Properties predicted by machine learning for possibly hypothetical materials (not simulated directly)

According to ML-DFT-r2SCAN, tetragonal InVTiSc2O9 (I4_1/a) has a hole effective mass along c of 5.7 mₑ.